ML-HSE06 predicts that Pb2LiReO6 [P-1] has an ε∞ of 4.85.

ML-r²SCAN predicts that CaZr2SnTe3Se3 [Cc] has an electronic contribution to the dielectric constant from r2SCAN of 13.1.

ML-HSE06 predicts that Sr3Ca3I4O4 [R3] has an ε∞ of 3.63.

ML-r²SCAN gives Ag2ZrTeS6 [R-3] an ε∞ of 12.5.

ML-r2SCAN+U and HSE06 gives ZnNiBaF6 [P312] an ε∞ of 2.17.

ML-r²SCAN predicts that Ca2CdZnTi4O12 [Pmmn] has an ε∞ of 5.45.

ML-r²SCAN predicts that Cs3Ta2S11 [P21/c] has an ε∞ of 4.30.

ML-r²SCAN gives Cs2ZrF6 [P-3m1] an ε∞ of 2.25.

ML-r2SCAN+U and HSE06 gives Ni2CoO3 [Pmmn] an ε∞ of 5.08.

ML-r2SCAN and r2SCAN+rVV10 predicts that Ru4Si5O20 [C2] has an ε∞ of 6.19.

ML-HSE06 gives BiScSe3 [Cmc21] an ε∞ of 9.6.

ML-r2SCAN+U and HSE06 gives Mg2VO3 [P-3m1] an ε∞ of 3.70.